Output of a DFT surrogate for possibly hypothetical materials:

With ML-r²SCAN+rVV10, we obtain for Cr₅B₃(112)/tetragonal YSi₂(001) (remark: this method failed a lab check) a W_sep of 4.3 J/m^2.
Calculations on Be(0001)/YSe(100) with ML-r²SCAN+rVV10 (remark: this method failed a lab check) yield a W_sep of 1.7 J/m^2.
With ML-r²SCAN+rVV10, we obtain for ZrH₂(101)/PtGe(001) (remark: this method failed a lab check) a W_sep of 2.0 J/m^2.
Calculations on BaBr₂(001)/WS₂(0001) with ML-r²SCAN+rVV10 (remark: this method failed a lab check) yield a W_sep of 0.2 J/m^2.
Calculations on Cu₃Au(110)/InPO₄(001) with ML-r²SCAN+rVV10 (remark: this method failed a lab check) yield a W_sep of 1.8 J/m^2.
Calculations on Pd₃S(001)/SrTe(100) with ML-r²SCAN+rVV10 (remark: this method failed a lab check) yield a W_sep of 1.4 J/m^2.
With ML-r²SCAN+rVV10, we obtain for Al(110)/LaPd₃(110) (remark: this method failed a lab check) a W_sep of 3.7 J/m^2.
Calculations on Pnma Ni2Ge(101) on F-43m BN(110) with ML-r²SCAN+rVV10 (remark: this method failed a lab check) yield a W_sep of 1.4 J/m^2.